# Machine-learning estimates for materials that may not exist

When the junction between Ge and In0.125Al0.875P0.875Sb0.125 on GaAs(001) is calculated with ML-HSE06 with spin–orbit coupling (remark: this method failed a lab check), the ΔEc (second layer relative to the first layer) is -0.21 eV. We ran ML-HSE06 with spin–orbit coupling on the junction between GaAs and Al0.8125Ga0.1875As0.625P0.375 on AlAs(001) (remark: this method failed a lab check) and found that its ΔEc (second layer relative to the first layer) is 0.03 eV.